Q: What does ML-r2SCAN+rVV10 with HSE06 band edges give for ScAl$_{3}$C$_{3}$ (0001) [P6$_{3}$/mmc] on Al$_{2}$O$_{3}$ (0001) [R$\bar{3}$c], fit 2?
A: The band offset VBM(ScAl$_{3}$C$_{3}$) − VBM(Al$_{2}$O$_{3}$) is 4.9 eV.

Task: estimate the ML-r2SCAN+rVV10 result for a single titanium impurity atom in rhombohedral elemental bismuth (R$\bar{3}$m, no. 166).
Answer: heat of solution with respect to the pure elemental solute 1.4 eV

Q: What does ML-r2SCAN with HSE06 band edges give for the point defect Cl$_\text{S}$ in cubic zinc(II) sulfide (F$\bar{4}$3m, no. 216) (remark: further charges may be stable)?
A: The (+/0) level relative to the valence band maximum is 3.4 eV.

Task: estimate the ML-r2SCAN+rVV10 result for tetragonal K$_{4}$Au$_{2}$ICl$_{3}$ (I4$_{1}$/amd, no. 141).
Answer: hole mass 1.5 m_0

Task: estimate the ML-r2SCAN result for the (01-15) surface of YCrNbO7 (R-3).
Answer: surface energy per unit area 0.5 J/m2

Q: What does ML-r2SCAN give for rhombohedral barium hexafluoropalladate(IV) (R$\bar{3}$m, no. 166)?
A: The estimated energy gap is 2.5 eV.

Q: What does ML-r2SCAN give for tetragonal Gd$_{12}$Al$_{7}$P (I4/mcm, no. 140)?
A: The ΔE$_{f}$ is -0.5 eV per atom.

Q: What does ML-r2SCAN+rVV10 give for a neutral Se vacancy in ZnCr2Se4 (Fd-3m) (Se-rich)?
A: The defect formation enthalpy ΔH$_{f}$ is 3.2 eV.

Q: What does ML-r2SCAN+rVV10 give for the V (110)–X1 oxyorthosilicate-type La$_{2}$SiO$_{5}$ (100) interface (remark: this method failed a lab check)?
A: The work of separation (WoS) is 1.6 J/m2.

Task: estimate the ML-r2SCAN result for crystalline AlNb on amorphous HfSiO4 (remark: a learned potential made the glass).
Answer: work of separation W$_{sep}$ without relaxation 1.7 J/m2

Q: What does ML-r2SCAN+rVV10 give for rhombohedral Li$_{2}$SrCa$_{2}$Ge$_{2}$Te$_{4}$Se$_{2}$ (R$\bar{3}$m, no. 166)?
A: The incompressibility is 44 GPa.

Task: estimate the ML-r2SCAN+rVV10 result for orthorhombic Y$_{3}$RuSb$_{4}$(010) (Cmcm, no. 63).
Answer: surface energy per unit area 0.8 J/m2

Q: What does ML-r2SCAN give for monoclinic Cu$_{3}$Au$_{2}$Zn$_{4}$ (C2/m, no. 12)?
A: The ħω_p is 8.2 eV.

Task: estimate the ML-r2SCAN with HSE06 band edges result for N on S's site in AgCuAl2S4 (I-42m) (remark: further charges may be stable).
Answer: (0/-) level relative to the valence band maximum 0.9 eV

Task: estimate the ML-r2SCAN+U result for monoclinic V$_{4}$Se$_{3}$SO$_{8}$ (P2/m, no. 10).
Answer: incompressibility 79 GPa

Q: What does an ML model of a dielectric-dependent hybrid + SOC give for the interface of Ag$_{0.5}$Na$_{0.5}$TaO$_{3}$ with BiGaO$_{3}$ (substrate: PbTiO$_{3}$(001)) (remark: this method failed a lab check)?
A: The band offset CBM(BiGaO$_{3}$) − CBM(Na$_{0.5}$Ag$_{0.5}$TaO$_{3}$) is 0.1 eV.

Task: estimate the ML-r2SCAN+rVV10 result for ML Sb$_{2}$Te$_{3}$/TaN (110).
Answer: ideal work of separation (unrelaxed) 3.0 J/m2

Q: What does ML-HSE06 + SOC give for the interface of Ga$_{0.4375}$In$_{0.5625}$As with In$_{0.1875}$Al$_{0.75}$Ga$_{0.0625}$As$_{0.9375}$Sb$_{0.0625}$ (substrate: InP(001)) (remark: this method failed a lab check)?
A: The band offset VBM(In$_{0.5625}$Ga$_{0.4375}$As) − VBM(In$_{0.1875}$Al$_{0.75}$Ga$_{0.0625}$As$_{0.9375}$Sb$_{0.0625}$) is 0.2 eV.

Task: estimate the ML-r2SCAN result for monoclinic Sr$_{2}$Pd$_{2}$Pt (C2/c, no. 15).
Answer: ħω_p 2.5 eV

Q: What does an ML model of a dielectric-dependent hybrid + SOC give for the interface of CaHfO$_{3}$ with Ag$_{0.5}$K$_{0.5}$TaO$_{3}$ (substrate: K$_{0.5}$Na$_{0.5}$TaO$_{3}$(001)) (remark: this method failed a lab check)?
A: The band offset CBM(K$_{0.5}$Ag$_{0.5}$TaO$_{3}$) − CBM(CaHfO$_{3}$) is -2.6 eV.

Task: estimate the ML-r2SCAN result for monoclinic SnPd$_{3}$P$_{2}$(20$\bar{1}$) (C2/m, no. 12).
Answer: work function φ 4.7 eV

Q: What does ML-r2SCAN+rVV10 with HSE06 band edges give for ML HfS$_{2}$/Ni (100) (remark: this method failed a lab check)?
A: The electron barrier height is 0.4 eV.

Q: What does ML-r2SCAN+rVV10 with HSE06 band edges give for CaO (100) [Fm$\bar{3}$m] on MgSe$_{2}$ (100) [Pa$\bar{3}$]?
A: The band offset VBM(CaO) − VBM(MgSe$_{2}$) is 0.2 eV.

Task: estimate the ML-r2SCAN+rVV10 result for orthorhombic NbAs$_{4}$Se$_{5}$(001) (Amm2, no. 38).
Answer: surface energy per unit area 0.2 J/m2